Estimated by a model fitted to DFT

Calculations on a tetragonal Sr2Nb5O9(001)/face-centered cubic Au(111) stack with ML-r2SCAN+rVV10 yield a work of separation (WoS) of 1.62 J/m2.
Calculations on a hexagonal Mo2GaC(10-10)/hexagonal MoP(10-10) stack with ML-r2SCAN+rVV10 yield a work of separation (WoS) of 2.39 J/m2.
With ML-r2SCAN+rVV10, we obtain for an orthorhombic CaTiO3(010)/hexagonal WS2(0001) stack a work of separation (WoS) of 0.47 J/m2.
With ML-r2SCAN+rVV10, we obtain for Bi(0001) deposited on rock salt-type NaF(001) (remark: this method failed a lab check: a work of adhesion's change between two substrates) an interfacial cleavage energy of 0.18 J/m2.
Calculations on P-3m1 La2O3(0001) on C2/c BiVO4(110) with ML-r2SCAN+rVV10 yield a work of separation (WoS) of 0.9 J/m2.
With ML-r2SCAN+rVV10, we obtain for Im-3m W(100) on Imm2 SrSi6N8(100) (remark: this method failed a lab check: work of separation) a work of separation (WoS) of 3.62 J/m2.
Calculations on a hexagonal Ta2AlC(0001)/hexagonal Zr5Ge3(10-10) stack with ML-r2SCAN+rVV10 yield a work of separation (WoS) of 4.55 J/m2.
Calculations on Cr(110) on GeO2(101) (rutile structure) with ML-r2SCAN+rVV10 (remark: this method failed a lab check: a work of adhesion's change between two substrates) yield an interfacial cleavage energy of 3.53 J/m2.
With ML-r2SCAN+rVV10, we obtain for P4/nmm ZrSiSe(001) on Fm-3m Yb(100) a work of separation (WoS) of 1.77 J/m2.
With ML-r2SCAN+rVV10, we obtain for a tetragonal TiGa3(101)/trigonal PtSe2(0001) stack a work of separation (WoS) of 1.14 J/m2.
Calculations on an orthorhombic SrBi2Ta2O9(100)/cubic KMgF3(100) stack with ML-r2SCAN+rVV10 yield a work of separation (WoS) of 0.96 J/m2.
Calculations on Fd-3m ZrW2(100) on P42/nmc HgI2(001) with ML-r2SCAN+rVV10 (remark: this method failed a lab check: work of separation) yield a work of separation (WoS) of 2.26 J/m2.